ML-r2SCAN+U+rVV10 predicts that Ti2MnTl3PdBr12 (P21/m) has a hole mass of 2.6 mₑ. ML-HSE06+SOC gives GaAs0.625P0.375/Al0.9375Ga0.0625As0.625P0.375 on InP(001) (remark: this method failed a lab check) a hole barrier from GaAs0.625P0.375 into Al0.9375Ga0.0625As0.625P0.375 of 0.5 eV. ML-r2SCAN with HSE06's shift predicts that In9Ge28Se63 glass (at.%) (remark: a learned potential made the glass; this method failed a lab check) has an estimated Tauc optical gap of 1.5 eV. ML-r2SCAN meta-GGA gives Mn7NbMo7 (P4/mmm) a direction-averaged coefficient of linear thermal expansion (CLTE) at 300 K of 9 ×10⁻⁶ K⁻¹.